A fitted model's guesses (not simulated directly):

crystal, method, remark, formation energy per atom (E_form) [eV atom⁻¹]
a-Te53Se32Ge15, ML-r²SCAN+rVV10, a learned potential made the glass, 0.0
Al82Si11Hf7 metallic glass, ML-DFT (r2SCAN), a learned potential made the glass, 0.0
a-As47Se28Si25, ML-r²SCAN+rVV10, a learned potential made the glass, -0.1
amorphous Al50Zr32Hf18 oxide, ML-r²SCAN+rVV10, a learned potential made the glass, -3.5
amorphous In54Sn36Ni10 oxide, ML-r²SCAN+rVV10, a learned potential made the glass, -1.8
amorphous S27Ag24Zr25Al24 oxide, ML-r²SCAN+rVV10, a learned potential made the glass, -2.6
a-Se49Sb40Si11, ML-r²SCAN+rVV10, a learned potential made the glass, -0.2
amorphous Hf28Nb26Ti24La22 oxide, ML-r²SCAN+rVV10, a learned potential made the glass, -3.4
amorphous Co60Zr15Y12Fe13, ML-DFT (r2SCAN), a learned potential made the glass, 0.0
a-Sc2O3-P2O5-TiO2 (molar ratio 70.4:14.8:14.8), ML-r²SCAN+rVV10, a learned potential made the glass, -3.5
a-Ge20In30Se50, ML-r²SCAN+rVV10, a learned potential made the glass, -0.4
amorphous Mg oxynitride with 20% N, ML-r²SCAN+rVV10, a learned potential made the glass, -2.3
amorphous Sb19Se55S23Te3, ML-r²SCAN+rVV10, a learned potential made the glass, 0.0
Co78Zr22 metallic glass, ML-DFT (r2SCAN), a learned potential made the glass, 0.0
amorphous Al73La14Y13 oxide, ML-r²SCAN+rVV10, a learned potential made the glass, -3.4
amorphous Ta62Ni27Pb11 oxide, ML-r²SCAN+rVV10, a learned potential made the glass, -2.7
amorphous Sb21As12Se67, ML-r²SCAN+rVV10, a learned potential made the glass, -0.1
a-Ga2O3-Ta2O5-TiO2 (molar ratio 84.8:5.7:9.5), ML-r²SCAN+rVV10, a learned potential made the glass, -2.2
"a-SnO2–ZnO–Ga2O3 (74.2 mol% SnO2, 18.3 mol% ZnO, 7.5 mol% Ga2O3)", ML-r²SCAN+rVV10, a learned potential made the glass, -1.8
"a-Ta2O5–La2O3 (55 mol% Ta2O5, 45 mol% La2O3)", ML-r²SCAN+rVV10, a learned potential made the glass, -3.4
Ti63B23Si14 metallic glass, ML-DFT (r2SCAN), a learned potential made the glass, -0.4
amorphous Nb50La50 oxide, ML-r²SCAN+rVV10, a learned potential made the glass, -3.4
amorphous Sn51Ir19Zn18In12 oxide, ML-r²SCAN+rVV10, a learned potential made the glass, -1.7
a-Hf0.66Mg0.27Si0.04La0.03O1.38N0.22, ML-r²SCAN+rVV10, a learned potential made the glass, -3.2